Approximate values: calculated results with some random noise added.

System: the RuAl(110)/1L-SnO junction (remark: the sheet didn't stay whole); functional: approximate r2SCAN+rVV10; unrelaxed work of separation: about 2.17 J/m².
With the approximate r2SCAN+rVV10 functional, the unrelaxed work of separation for the Sc(0001)/1L-BiOCl junction (remark: the sheet didn't stay whole) works out to 5.70 J/m².
For the unrelaxed work of separation of Ru3Zn on amorphous SiO2 (remark: a learned potential made the glass), approximate r2SCAN yields about 0.1 J/m².
Approximate r2SCAN+rVV10 | the As(01-12)/1L-MoSSe (S side down) junction | unrelaxed work of separation | about 0.7 J/m²
Within the approximate r2SCAN+rVV10 approximation, the unrelaxed work of separation for the ZrC(100)/1L-MoSe2 junction takes the value about 0.2 J/m².
With exchange and correlation described by approximate r2SCAN+rVV10, the unrelaxed work of separation for the Sb(0001)/1L-WSSe (S side down) junction is about 0.6 J/m².
The entry for the Ta2Se/1L-phosphorene junction records the approximate r2SCAN+rVV10 unrelaxed work of separation as about 0.77 J/m².
Applied to crystalline Ta3Re on amorphous ZrO2 with 2 O/nm² between them (remark: a learned potential made the glass), approximate r2SCAN gives the unrelaxed work of separation as about 3.3 J/m².
